Approximate values from a learned model (not calculations).

ML-DFT (r2SCAN) run on monoclinic MoRaBa2O6 [C2/m] (remark: without LO-TO splitting) finished: maximum zone-center phonon frequency (no LO-TO splitting) = 767 cm-1
ML-r2SCAN+U run on YFePoO6 [P-31c] (remark: without LO-TO splitting) finished: maximum zone-center phonon frequency (no LO-TO splitting) = 660 cm-1
ML-DFT (r2SCAN) run on monoclinic Tc4ZrGe2 [C2/m] (remark: without LO-TO splitting) finished: maximum zone-center phonon frequency (no LO-TO splitting) = 324 cm-1
ML-DFT (r2SCAN) run on orthorhombic AuRh8Th2Hf3 [Pmmm] (remark: without LO-TO splitting) finished: maximum zone-center phonon frequency (no LO-TO splitting) = 220 cm-1
ML-DFT (r2SCAN) run on Cd2MgWN4 [Pmn21] (remark: without LO-TO splitting) finished: maximum zone-center phonon frequency (no LO-TO splitting) = 889 cm-1
ML-PBEsol+U run on SrCu3O4 [Cmmm] (remark: without LO-TO splitting) finished: maximum zone-center phonon frequency (no LO-TO splitting) = 611 cm-1
ML-r2SCAN+U run on triclinic Pt7Ga14Ta2ZrO36 [P-1] (remark: without LO-TO splitting) finished: maximum zone-center phonon frequency (no LO-TO splitting) = 793 cm-1
ML-DFT (r2SCAN) run on monoclinic PdSr2 [C2/m] (remark: without LO-TO splitting) finished: maximum zone-center phonon frequency (no LO-TO splitting) = 134 cm-1
ML-DFT (r2SCAN) run on AgAlMnO4 [R3c] (remark: without LO-TO splitting) finished: maximum zone-center phonon frequency (no LO-TO splitting) = 740 cm-1
ML-r2SCANh run on orthorhombic Al3In2As5 [Cmc2_1] (remark: without LO-TO splitting) finished: maximum zone-center phonon frequency (no LO-TO splitting) = 372 cm-1
ML-r2SCAN+rVV10 run on trigonal dysprosium chloride [P-31m] (remark: without LO-TO splitting) finished: maximum zone-center phonon frequency (no LO-TO splitting) = 278 cm-1
ML-hybrid DFT (HSE06) run on orthorhombic barium disilicate [Pna2_1] (remark: without LO-TO splitting) finished: maximum zone-center phonon frequency (no LO-TO splitting) = 1172 cm-1